formula	space group	system	functional	remark	result
hexagonal Co₃MgB₂	P6₄22, hexagonal	Vac_B× center, B-rich chemical potentials	ML-DFT (r2SCAN)	-	formation energy 1.96 eV
tetragonal MgP₂	P4₃2₁2, tetragonal	Ge_P center	ML-hybrid DFT (HSE06)	further charges may be stable	(0/1−) acceptor level above the valence band 1.16 eV
melt-quenched amorphous TiO₂–ZrO₂ (69 mol% TiO₂, 31 mol% ZrO₂)	-	-	ML-DFT (r2SCAN)	a learned potential made the glass	static dielectric constant ε0 28.9
orthorhombic Hf₂PtGe	Cmcm, orthorhombic	-	ML-r2SCAN+rVV10	-	formation energy from the elements -0.95 eV per atom
rhombohedral BiNaTeS	R3m, rhombohedral	-	ML-hybrid DFT (HSE06)	-	estimated electronic band gap 1.74 eV
tetragonal Nb₈V	I4/mmm, tetragonal	-	ML-r2SCAN+rVV10	-	shear modulus μ 28.9 GPa
cubic Zr₂BeS₄	Fd3̄m, cubic	-	ML-DFT (r2SCAN)	-	estimated electronic band gap 0.00 eV
monoclinic C₃H₇O₅P	P2₁/c, monoclinic	-	ML-hybrid DFT (HSE06)	-	estimated electronic band gap 6.94 eV
Ba3GaAs3	Cmce	-	ML-r2SCAN+rVV10	-	formation energy from the elements -1.23 eV per atom
melt-quenched amorphous SiO₂–Al₂O₃ (88.9 mol% SiO₂, 11.1 mol% Al₂O₃)	-	-	ML-hybrid DFT (HSE06)	a learned potential made the glass	estimated bandgap energy with band tails included 6.10 eV
orthorhombic gallium sesquioxide	Pna2₁, orthorhombic	vacancy-mediated O self-diffusion, ion charge: 2, path: the easiest	ML-r2SCAN on a learned potential's paths	-	diffusion energy barrier 0.99 eV
GaAs(001)/Zr₃Cu₄Si₂ interface	-	-	ML-r2SCAN with HSE06 band edges	this method failed a lab check	Schottky barrier to the conduction band 0.53 eV
Fm-3m Al(111) on C2/m NbSb2(001), fit 4	-	-	ML-r2SCAN+rVV10	this method failed a lab check	work of separation 2.44 J/m²
cubic Al₃Na₃Se₂O₁₂	Ia3̄d, cubic	-	ML-DFT (r2SCAN)	-	estimated electronic band gap 3.31 eV
monoclinic Bi₂ZnAg₂Cs₂	C2/m, monoclinic	-	ML-DFT (r2SCAN)	-	formation energy from the elements -0.27 eV per atom
Hf	Im-3m	dilute Al solute	ML-DFT (r2SCAN)	-	impurity solution energy relative to its pure element -0.55 eV
SbGeF5	P1	-	ML-DFT (r2SCAN)	-	static dielectric constant κ 12.5
Mg₀.₁₂₅Zn₀.₈₇₅O/In₀.₂₅Al₀.₁₂₅Ga₀.₆₂₅N heterostructure, strained to GaN (0001)	-	-	ML-HSE06+SOC	this method failed a lab check	valence band offset (Mg₀.₁₂₅Zn₀.₈₇₅O relative to In₀.₂₅Al₀.₁₂₅Ga₀.₆₂₅N) -0.16 eV
CuMg14BS16	Cm	at 300 K	ML-r2SCAN+rVV10	-	lattice thermal conductivity κ_pure of isotopically pure material 2.90 W/(m K)
V(111)/ScAlN₂(010) [wurtzite (10-10)] interface	-	-	ML-r2SCAN+rVV10 with HSE06 band edges	this method failed a lab check	Schottky barrier to the conduction band 1.53 eV
K3Na3Al2Ga4O12	Immm	-	ML-hybrid DFT (HSE06)	-	ε∞ 2.68
In2Si2TeS4	P1	-	ML-GW (G0W0@r2SCAN)	-	estimated electronic band gap 2.42 eV
orthorhombic Ni₂In₂Sc₅	Cmce, orthorhombic	-	ML-DFT (r2SCAN)	-	estimated electronic band gap 0.00 eV
Ca2Mg2Ni15	R-3m	-	ML-DFT (r2SCAN)	-	bulk modulus K 137 GPa
tetragonal Rh₂Pd₂La (103) surface	I4/mmm, tetragonal	-	an ML model of the study of adsorption in HSE06+D4 (starting from r2SCAN's structures)	-	Cl adsorption energy (HSE06+D4) -2.17 eV
triclinic BeMnSr₃AsO₈	P1, triclinic	As_Mn center	ML-r2SCAN+rVV10 with HSE06 band edges	further charges may be stable	(1+/0) donor level above the valence band 2.35 eV
orthorhombic Ir₄CuCo₃S₈	Cmcm, orthorhombic	-	ML-DFT (r2SCAN)	-	bulk modulus K 125 GPa
melt-quenched amorphous Si₁₂Sb₄₃S₄₅ (at.%)	-	-	ML-r2SCAN+rVV10	a learned potential made the glass	density ρ 3.99 g/cm³
amorphous SiO₂/HfO₂ stack with an oxide layer whose cations are 50% barium and 50% thulium	-	-	ML-DFT (r2SCAN)	a learned potential made the glass; this method failed a lab check; the HfO2 is largely crystalline	threshold-voltage change (ΔVTH) -0.888 V
AuSi	Cmcm	-	ML-r2SCAN+rVV10	-	shear modulus μ 28.9 GPa
NbSe₂(0001) on top of BiOF(001)	-	-	ML-r2SCAN+rVV10	this method failed a lab check	work of separation 0.33 J/m²
hexagonal zirconium	P6/mmm, hexagonal	isolated Au impurity	ML-DFT (r2SCAN)	-	impurity solution energy relative to its pure element -0.76 eV